formula & space group & functional & optical reflectivity R at 550 nm [%] \\
\hline
Mg2Ni4Si5 & Cmcm & ML-r2SCAN meta-GGA & 52.3 \\
Ni$_6$IrZn & #123 & ML-r2SCAN meta-GGA & 68.5 \\
LaCuAl$_2$ & #216 & ML-r2SCAN meta-GGA & 60.1 \\
Zr$_3$Pt$_4$Ag$_2$ & #12 & ML-r2SCAN meta-GGA & 46.4 \\
Zr$_3$Au$_2$Al$_7$ & #166 & ML-r2SCAN meta-GGA & 55.9 \\
HoAlFe$_{14}$Ag$_3$W$_3$ & #119 & ML-r2SCAN meta-GGA & 56.1 \\
Co$_6$NiPt & #187 & ML-r2SCAN meta-GGA & 70.2 \\
MgPt$_5$Al & #123 & ML-r2SCAN meta-GGA & 61.5 \\
Bi$_4$TlS$_4$ & #87 & ML-r2SCAN meta-GGA & 44.1 \\
BaGaSnGe & #47 & ML-r2SCAN meta-GGA & 65.8 \\
BaRb$_2$Ir$_9$ & #166 & ML-r2SCAN meta-GGA & 59.1 \\
La$_5$Sb$_4$P & #139 & ML-r2SCAN+rVV10 & 34.5 \\
Mg$_8$RhGa$_2$ & #12 & ML-r2SCAN meta-GGA & 69.4 \\
Cr4InGa3SnGe3 & R-3m & ML-r2SCAN meta-GGA & 55.0 \\
HfAgGe$_2$ & #123 & ML-r2SCAN meta-GGA & 60.6 \\
Hf$_3$Ta$_3$N & #227 & ML-r2SCAN meta-GGA & 53.1 \\